Rough figures, taken from calculations and perturbed at random.

Approximate HSE energy of partitioning from GaAs into Al₀.₂₅Ga₀.₇₅As for interfacial B occupying Al or Ga lattice sites in the Al₀.₂₅Ga₀.₇₅As/GaAs(001) heterostructure (impurity sheet density 1.56×10¹⁴ cm⁻²): about 0.00 eV.
For a gallium substitutional on indium paired with a molybdenum substitutional on indium (Ga_In–Mo_In) in c-In₂O₃, we find the approximate r²SCAN E_rel (lowest found at r = 5.08 Å, q = +3, zero at the nearest pair) to be 0.59 eV.
System: a ScAlN₂(110) [wurtzite (10-10)]/scandium oxide (110) junction; functional: approximate r2SCAN+rVV10; ideal work of separation (W_sep): 2.22 J m⁻².
For the migration energy barrier along the [0 1 0] direction for migration of the argon interstitial in θ-Al₂O₃ (C2/m, q=0), the approximate HSE value is about 0.44 eV.
If approximate r²SCAN is used for In in place of Al or Ga at the interface of AlN on GaN(0001) (2.85×10¹⁴ per cm²), the resulting relative energy for Ga-site substitution in the 5th GaN atomic layer (main interface site taken as zero) is 0.1 eV.
The binding energy Eb (energy cost of separating the pair) for Si_Al (q = -3) + Zr_Al (q = -1) → (Si_Al-Zr_Al) (q = -4) that approximate HSE assigns to Si on Al's site next to Zr on Al's site in alpha-Al2O3 (R-3c) (remark: some electrons of Si_Al–Zr_Al(-4) may be the host's own; some electrons of Si_Al(-3) may be the host's own) is 2.3 eV.
Turning to Mo Σ11(113) with C_i at GB site 2, the approximate r²SCAN per-defect segregation energy amounts to about -1.92 eV.
Here the transition level (3-/-) above Ev for a germanium substitutional on silicon paired with silicon on the nitrogen site (Ge_Si–Si_N) in beta-Si₃N₄ (P6₃/m) (remark: some electrons of Ge_Si–Si_N(-3) may be the host's own; Ge_Si–Si_N can rearrange into a lower defect) is given by approximate HSE as about 5.49 eV.
Going by approximate HSE06 + spin-orbit coupling, the ΦBn shift for the aluminum dopant replacing silicon at site 3 of atomic plane 4 (coordinated by 4 Si) at the interface between silicon and amorphous Ti₀.₅₀Si₀.₅₀, wide sample 3 should be about 0.38 eV.
Using approximate r2SCAN+rVV10 with HSE06 band edges, we find that the CBM of ZnGa₂S₄ relative to BiVO₄ for zinc thiogallate (100) deposited on orthorhombic bismuth vanadate (010) is 1.27 eV.
For diffusion of gallium-site iron via gallium vacancies in wurtzite GaN (P6₃mc, q=-3, unpaired electrons: 5), we find the approximate HSE highest saddle-point energy for solute jumps to be 1.7 eV.
